Estimates for ideal, clean interfaces

[ML-estimated r2SCAN+rVV10] B2 ErMg(110)/orthorhombic CoB(001) interface: work of separation = 3.84 J m⁻²
[ML-estimated r2SCAN+rVV10] C15 YPt2(110)/tetragonal FePt(001) interface: work of separation = 3.56 J m⁻²
[ML-estimated r2SCAN+rVV10] Pnma SrRuO3(010) on Pm-3m LaAlO3(110) (remark: this method failed a lab check: work of separation): work of separation = 1.37 J m⁻²
[ML-estimated r2SCAN+rVV10] hexagonal ZrNi3(10-10)/bcc Nb(110) interface: work of separation = 4.5 J m⁻²
[ML-estimated r2SCAN+rVV10] B2 HoRh(100)/hexagonal Nb2AlC(0001) interface: work of separation = 4.59 J m⁻²
[ML-estimated r2SCAN+rVV10] hexagonal NiSb(0001)/orthorhombic Ca3GeO(110) interface (remark: this method failed a lab check: work of separation): work of separation = 2.18 J m⁻²
[ML-estimated r2SCAN+rVV10] Ce(001) on MoB(110) (α-MoB structure) (remark: this method has passed no lab check, and failed one on pairs that react): work of separation = 3.29 J m⁻²
[ML-estimated r2SCAN+rVV10] cubic ScNiBi(100)/cubic SrTiO3(100) interface: work of separation = 1.63 J m⁻²
[ML-estimated r2SCAN+rVV10] rhombohedral Ge4As2Te7(0001)/tetragonal BiOF(001) interface: work of separation = 0.31 J m⁻²
[ML-estimated r2SCAN+rVV10] I4/mmm MoSi2(001) on Pnma GeSe(100) (remark: this method failed a lab check: work of separation): work of separation = 0.79 J m⁻²
[ML-estimated r2SCAN+rVV10] tetragonal Bi2O2Te(112)/defect chalcopyrite ZnAl2Se4(100) interface: work of separation = 0.29 J m⁻²
[ML-estimated r2SCAN+rVV10] tetragonal CaHCl(001)/β-ThCl4(001) interface: work of separation = 0.36 J m⁻²